silver thiophosphate (Ag3PS4) (I-42m, no. 121), (312) face by ML-RPBE → DFT-RPBE adsorption energy E_ads of N 2.15 eV
CaLaScO4 (110) surface (I4mm, no. 107) by an ML model of the study of adsorption in HSE06 (starting from r²SCAN's structures) → ΔE_F* (HSE06) 0.12 eV
Ni2V4O9 (111) surface (C2/c, no. 15) by ML-r²SCAN → r2SCAN-calculated carbon adsorption energy ΔE_C 3.37 eV
Pt4Zn3Ga (P4/mmm), (112) surface by ML-r²SCAN → r2SCAN-calculated sulfur adsorption energy ΔE_S -1.20 eV
Ta32BH24N7 (001) surface (Pmmm, no. 47) by an ML model of the study of adsorption in HSE06 (starting from r²SCAN's structures) → ΔE_N* (HSE06) -1.61 eV
ScSi2 (P6/mmm), (10-13) surface by ML-r²SCAN → r2SCAN-calculated nitrogen adsorption energy ΔE_N -0.97 eV
Mg5InGa4 (P4/mmm), (105) surface by an ML model of the study of adsorption in HSE06+D4 (starting from r²SCAN's structures) → E_ads of OH (HSE06+D4) -1.32 eV
Sc5Ni2Te (001) surface (I4/mcm, no. 140) by ML-RPBE → DFT-RPBE adsorption energy E_ads of H -0.78 eV
MnRu10Al9 (100) surface (I-4m2, no. 119) by ML-RPBE → DFT-RPBE adsorption energy E_ads of N -0.83 eV
KScTe2 (10-14) surface (R-3m, no. 166) by ML-r²SCAN → r2SCAN-calculated oxygen adsorption energy ΔE_O 0.57 eV
RhPt2Au2 (001) surface (P4/nmm, no. 129) by ML-r²SCAN → E_ads of OOH (r2SCAN) 4.49 eV
lithium metaarsenate (LiAsO3) (R3c, no. 161), (11-20) face by ML-r²SCAN → E_ads of CO (r2SCAN) -0.79 eV